Surrogate-model predictions

formula & symmetry & system & functional & result \\
\hline
wurtzite GaN & - & F on N's site next to Zr on Ga's site & estimated HSE06 & binding energy (positive if they attract) (F_N(+2) + Zr_Ga(+1) → F_N–Zr_Ga(+3)) -1.03 eV \\
4H-SiC & - & Mg in place of one Si atom next to substitutional Te on the C sublattice & surrogate HSE06 & charge-neutral pair binding energy 5.59 eV \\
monoclinic hafnium oxide & P21/c & complex of copper incorporated on the hafnium sublattice and vanadium at an interstitial site & ML-estimated DFT-HSE06 & complex binding energy for (Cu_Hf–vanadium_i)^{0} from Cu_Hf^{2-} + vanadium_i^{2+} (positive if bound) 3.17 eV \\
wurtzite AlN & P63mc & Mo on Al's site next to interstitial H & surrogate HSE06 & binding energy of the complex formed via Mo_Al(+1) + H_i(+1) → Mo_Al–H_i(+2) -0.09 eV \\